Task: estimate the ML-r²SCAN+rVV10 result for a-ScZrBaOx (Sc:Zr:Ba = 46:40:14) (remark: a learned potential made the glass).
Answer: mass density (ρ) 4.79 g/cm³

Q: What does ML-HSE06 give for a sulfur-on-cerium antisite in hexagonal Ce3ZnAlS7 (P6_3) (remark: further charges may be stable)?
A: The trap level E_t − E_v (0/−) is 1.22 eV.

Q: What does ML-HSE06 give for trigonal Zn4Ga4Si6GeN16 (P3)?
A: The predicted energy band gap is 4.42 eV.

Q: What does ML-r2SCAN give for Ni alloyed with V (T = 650 K)?
A: The GB segregation free energy is -0.19 eV.

Task: estimate the ML-r²SCAN+rVV10 result for a-Hf-Si-Te-O-N (cation ratio Hf:Si:Te = 61:21:18, N/(N+O) = 0.5) (remark: a learned potential made the glass).
Answer: mass density (ρ) 7.83 g/cm³

Q: What does ML-r²SCAN+rVV10 give for Rh(111) on Sr-ended SrMoO3(001) (cubic perovskite structure) (remark: this method failed a lab check)?
A: The W_sep is 1.61 J/m2.

Task: estimate the ML-r²SCAN, quasi-harmonic to first order result for orthorhombic SrNdAl3O7 (Cmm2).
Answer: α_V/3 at 300 K (r2SCAN) 6.8 10⁻⁶/K

Task: estimate the ML-r2SCAN result for a (010)-oriented orthorhombic BaLa3Al2 surface (Pmc2_1).
Answer: workfunction 2.60 eV

Task: estimate the ML-r2SCAN result for a film of Na on BP(001).
Answer: interface energy 0.21 J/m2

Q: What does ML-r²SCAN+rVV10 give for triclinic RbTiSe3 (P-1)?
A: The effective mass of a hole (m*_h) is 1.01 m_0.

Q: What does ML-HSE06 with spin–orbit coupling give for Zn0.4375Cd0.125Mg0.4375S0.6875Te0.3125/InP on InP(110) (remark: this method failed a lab check)?
A: The valence band offset ΔE_v (positive if lower in InP) is -0.32 eV.

Task: estimate the ML-r²SCAN with HSE06 band edges result for silicon at the boron position in orthorhombic Mg5(BO3)3F (Pnma) (in the growth that favours it most) (remark: further charges may be stable).
Answer: defect formation energy with E_F halfway between the VBM and CBM 1.31 eV

Q: What does ML-r²SCAN+rVV10 give for Ag2Mg2TeO6 (C2/m)?
A: The electron effective mass m* is 0.52 m_0.

Task: estimate the ML model of the study of a defect (r²SCAN, against HSE06's band edges) result for interstitial Ag in Na2MgSbI (P4/nmm) (remark: further charges may be stable).
Answer: ΔE_f of the defect at midgap under optimal growth conditions for its formation 1.04 eV

Task: estimate the ML-HSE06 result for trigonal CuMnUO6 (P-31c).
Answer: predicted energy band gap 2.52 eV

Q: What does ML-r²SCAN+rVV10 give for monoclinic MgCdTe2 (Pm) (at 300 K)?
A: The isotopically pure κ_ph is 3.9 W/m·K.

Q: What does ML-r2SCAN give for amorphous Hf49Zr41Ta10 oxide (remark: a learned potential made the glass)?
A: The static relative permittivity is 21.2.

Q: What does ML-r²SCAN+rVV10 on a learned potential's paths give for P migration by the vacancy mechanism in BaCa2Zn3P2Se6S4 (P-1) (charge: 1, path: the easiest)?
A: The barrier height for migration is 1.23 eV.

Task: estimate the ML model of the study of a defect (r²SCAN+rVV10, against HSE06's band edges) result for interstitial H in AgCd2InSe2S2 (Cm) (remark: further charges may be stable).
Answer: ΔE_f of the defect at midgap under optimal growth conditions for its formation 0.99 eV

Q: What does ML-r2SCAN give for orthorhombic Ca4IrZn3 (Pmm2) (remark: without LO-TO splitting)?
A: The highest Γ-point phonon frequency is 222 cm⁻¹.

Q: What does ML-r2SCAN give for a (010)-oriented orthorhombic CdInSbS surface (Pca2_1)?
A: The valence band maximum below the vacuum level is 5.01 eV.

Task: estimate the ML-r2SCAN result for cubic Ti8HfN7 (Fm-3m).
Answer: G 144 GPa

Task: estimate the ML-HSE06 result for monoclinic Cu2ZnGeO4 (P2/m).
Answer: predicted energy band gap 2.01 eV

Q: What does ML-r2SCAN give for amorphous Fe80Sc12P4B4 (remark: a learned potential made the glass)?
A: The mass density (ρ) is 6.64 g/cm³.